Y3Ni2Mg9 (Immm) / ML-r2SCAN / reflectance (λ = 650 nm): 62.9 %